SiO₂ (#15), point defect Ga_{Si} / ML-r2SCAN with HSE06 band edges (remark: further charges may be stable) / trap level E_t − E_v (0/-) 2.35 eV
Ca2Ir3As4 (P-4m2) / ML-r²SCAN / free-carrier plasma frequency 3.13 eV
InMgLiO₃ (#4) / ML-r2SCANh (remark: without LO-TO splitting) / top zone-centre optical mode 636 cm-1
Y₃CuGeMoO₉ (#2) / ML-r²SCAN / hole effective mass m_h* 7.9 m_e
PbFe₃O₁₃P₃ (#11) / ML-r2SCAN+U and HSE06 / static dielectric constant κ 14.9
BaHf₀.₅Sn₀.₅O₃/Sr₀.₅Pb₀.₅SnO₃ heterostructure grown on BaZr₀.₅Sn₀.₅O₃(001) / an ML model of a dielectric-dependent hybrid + SOC (remark: this method failed a lab check) / conduction band offset E_c(Sr₀.₅Pb₀.₅SnO₃) − E_c(BaHf₀.₅Sn₀.₅O₃) -2.75 eV
Mo₂YSi₂ (#139) / ML-PBEsol / bulk resistivity at room temperature 25.0 μΩ-cm
Cr₃SrFr₄O₁₂ (#147) / ML-GW (G0W0@r2SCAN) / estimated bandgap energy 5.77 eV
Sr₇Ni₃Ge₉W₃ (#13) / ML-r²SCAN / shear modulus G 34.8 GPa
Cr₂Ag₂O₇ (011̄) (#2), from the bulk band edges / ML-HSE06 / IP 7.82 eV
Ru host with N solute at T = 900 K / ML-r²SCAN / grain-boundary segregation free energy ΔG_seg -1.08 eV
amorphous Nb54Al34Mg12 oxide / ML-r2SCAN+rVV10 (remark: a learned potential made the glass) / E_form -2.97 eV atom⁻¹
a-Si₀.₉₃Nb₀.₀₇O₁.₃₁N₀.₄₈ / ML-r2SCAN+rVV10 (remark: a learned potential made the glass) / density 2.71 g/cm³
Zr3Ga6Co2Pd (I4/mmm), neutral Ga vacancy, Ga-rich / ML-r²SCAN / E_f 1.77 eV
LuGd3O6 (Pna21) / ML-r2SCAN+rVV10 / formation energy -3.79 eV atom⁻¹
Au₇Ta₁₅Sc₅C₁₁ (#164) / ML-r²SCAN / formation energy -0.68 eV atom⁻¹
Al₀.₃₁₂₅Ga₀.₆₈₇₅As/Al₀.₈₁₂₅Ga₀.₁₈₇₅As heterostructure grown on GaAs(001) / ML-HSE06 + SOC (remark: this method failed a lab check) / conduction band offset E_c(Al₀.₈₁₂₅Ga₀.₁₈₇₅As) − E_c(Al₀.₃₁₂₅Ga₀.₆₈₇₅As) -0.05 eV
Rb7Li5Zn3Mn2Fe2Se14 (F222) / ML-r2SCAN+rVV10 / estimated bandgap energy 1.18 eV
K₁₈SbP₅ (#187) / ML-r2SCAN+rVV10 / hole effective mass m_h* 5.3 m_e
a-La₂O₃-HfO₂-Bi₂O₃ (molar ratio 54:38.7:7.3) / ML-r2SCAN with HSE06's shift (remark: a learned potential made the glass; this method failed a lab check) / estimated E_Tauc 4.15 eV
LaNi₃ on a diamond(100) substrate / ML-r²SCAN / interfacial energy per unit area (γ_int) 3.20 J/m2
Sc2Si2O7 (Fd-3m) / ML-r²SCAN / electron effective mass m* 3.8 m_e
As₂H₆Br₃O₂F₉ (#143) / ML-HSE06 / estimated bandgap energy 3.84 eV
film of ZnSiN₂(010) on monoclinic BiVO₄(010) / ML-r2SCAN+rVV10 (remark: this method failed a lab check) / interface separation energy 2.39 J/m2